# Values estimated by a neural network for real and hypothetical materials (not calculations)

ML-r²SCAN+U and HSE06 gives Mn3WO6 in R-3 a low-frequency dielectric constant of 30.6. ML-r2SCAN gives Fe₂PAuN in P4/mmm a G of 61 GPa. ML-PBEsol predicts that LiCaPd₂Sb₂ in P3̄m1 has a bulk resistivity at room temperature of 26.0 μΩ·cm. ML-r²SCAN with HSE06's shift predicts that amorphous Si47Ba39Zr14 oxide (remark: a learned potential made the glass; this method failed a lab check) has a predicted Tauc band gap of 5.75 eV. ML-r²SCAN with HSE06 band edges predicts that a ZrNi₃/F-terminated diamond(111) stack (remark: this method failed a lab check) has an n-SBH of 0.68 eV. ML-r²SCAN+rVV10 gives non-crystalline Hf₁₃Si₁₁.₆Y₆.₃La₄.₂O₆₄.₉ (remark: a learned potential made the glass) a formation energy of -3.52 eV atom⁻¹. ML-r2SCAN gives Sc₇Zn₄Ga₅Sn₃Pt in Pmmm a heat of formation of -0.64 eV atom⁻¹. ML-r²SCAN on a learned potential's paths predicts that vacancy-mediated oxygen self-diffusion in indium orthoniobate in C2/m (ion charge: -2, path: the easiest) has a migration barrier of 0.67 eV. ML-r²SCAN+rVV10 gives rhombohedral Ti₈C₅(011̄2)/cubic perovskite rubidium calcium fluoride (110) (remark: this method failed a lab check) an ideal work of separation (W_sep) of 1.17 J/m². ML-r2SCAN gives the (111) DyYZr₂O₇ surface in C2/c a surface energy σ of 1.08 J/m². ML-r²SCAN+rVV10 with HSE06 band edges predicts that a film of rhombohedral antimony(0001) on orthorhombic scandium aluminate (110) (remark: this method failed a lab check) has an n-SBH of 3.20 eV. ML-r2SCAN predicts that amorphous Al53P41Si6 oxide (remark: a learned potential made the glass) has a static relative permittivity of 5.25.